Task: estimate the ML-r2SCAN result for amorphous Si78La17Sc5 oxynitride with 30% N (remark: a learned potential made the glass).
Answer: ΔE_form -2.47 eV atom⁻¹

Task: estimate the ML-r2SCAN result for tetragonal Gd2Cu2Ge4Ir6Au in No. 120.
Answer: enthalpy of formation -0.54 eV atom⁻¹